All values below are estimates from a machine-learned model of what the named method would give, not calculations or measurements. Some random noise has been added.

Within surrogate DFT (r2SCAN), the interfacial work of separation (both surfaces relaxed, impurity retained by the one that binds it more strongly) for the CuAu(101)/SnO2(101) (rutile type) interface with hydrogen at an areal density of 2.9 nm^-2 (remark: not checked against measurements) comes to about 0.99 J m-2.
This section concerns Nb(110) in contact with HfO2(-111) (baddeleyite structure) across an interface containing fluorine at 1/3 monolayer coverage (remark: this method failed a lab check: a work of adhesion's change between two substrates), whose relaxed work of separation (cost per unit area of detaching the film, with the impurity on the more favourable face) in surrogate r2SCAN+rVV10 is 1.2 J m-2.
According to surrogate hybrid DFT (HSE06), the complex binding energy (energy released on pairing) for neutral defects for the (Mn_{i}–Ru_{i}) defect complex in silicon equals 1.5 eV.
The surrogate DFT (r2SCAN) relaxed separation work (lower of the values for leaving the impurity on the film or on the substrate) for a film of Au(001) on NaCl(110) (rock salt type) with 9.1 manganese atoms per square nanometre at the interface (remark: not checked against measurements) is 0.46 J m-2.
Result for the F_O–B_Al complex in rhombohedral perovskite lanthanum aluminum oxide, surrogate hybrid DFT (HSE06) level, binding energy Eb for neutral defects (positive if bound): 2.1 eV.
What does surrogate r2SCAN+rVV10 give for the interfacial work of separation of the Nb(110)/Ta2C(0001) (anti-CdI2 type) interface with 8.4e14 atoms/cm² of boron (remark: this method has passed no lab check, and failed one on pairs that react)? 6.5 J m-2.
We report the surrogate hybrid DFT (HSE06) complex binding energy (neutral defects, > 0 is attractive) for an interstitial Ru atom paired with an interstitial Pd atom in silicon as 1.0 eV.
For the relaxed separation energy per unit area for In(101) on HfO2(-111) (baddeleyite structure) with chromium impurities at 4.6e14 cm⁻² between them (remark: not checked against measurements), the surrogate DFT (r2SCAN) value is 0.53 J m-2.
When a complex of one vacancy and four N on adjoining lattice sites in diamond cubic Si (Fd-3m) after capturing an interstitial platinum atom (remark: all defects neutral) is treated with surrogate hybrid DFT (HSE06), the binding energy of the added interstitial is about 0.41 eV.
For an interface holding hydrogen at a coverage of 0.81 ML between Au(001) and Si-terminated CoSi(111) (FeSi type) (remark: not checked against measurements), surrogate DFT (r2SCAN) gives the work of separation after relaxation as 1.17 J m-2.
Modelling Ca on Ge's site next to interstitial H in zinc-blende SiGe (F-43m, an ordered alloy) with surrogate hybrid DFT (HSE06), one finds that the E_bind (> 0 is attractive) for neutral defects is 2.4 eV.
In the case of one sulfur atom in place of a host Si atom at the interface of Zn on Si(111) (remark: an idealized interface), the segregation energy (final minus initial energy as the dopant leaves the semiconductor interior for the best interface site) from surrogate DFT (r2SCAN) is about -2.7 eV.
The Eb (neutral defects, positive = bound) that surrogate hybrid DFT (HSE06) assigns to Mg on Ge's site next to interstitial vanadium in diamond-cubic Ge (Fd-3m) is 1.97 eV.
The surrogate r2SCAN+rVV10 functional places the film-substrate work of separation (including relaxation, with the impurity remaining on the surface where it is more stable) for a film of CoAl(110) on TiO2(101) (rutile structure) with a sheet density of 5.0e14 hydrogen atoms per cm² at the interface (remark: this method failed a lab check: a work of adhesion's change between two substrates) at about 1.23 J m-2.
Here the binding energy (positive if they attract) (between neutral defects) for a vacancy of Ge next to vanadium on Ge's site in diamond-cubic Ge (Fd-3m) is given by surrogate hybrid DFT (HSE06) as about 1.9 eV.
The binding energy of the complex (neutral pair from neutral constituents, energy released on pairing) that surrogate hybrid DFT (HSE06) assigns to the Na_Ge–H_i complex in zinc blende Si0.5Ge0.5 (F-43m, chemically ordered alloy) is 2.6 eV.
Going by surrogate hybrid DFT (HSE06), the total binding energy (energy released on assembling the neutral cluster from isolated neutral defects) for the vacancy-centred As2NV cluster in Si should be about 5.9 eV.
